glassy As₅₅Te₃₀Se₁₅
functional: ML-r2SCAN meta-GGA
remark: a learned potential made the glass
low-frequency dielectric constant: 19.1

glassy Se₄₉Te₂₉Ge₁₇S₅
functional: ML-r2SCAN meta-GGA
remark: a learned potential made the glass
low-frequency dielectric constant: 13.3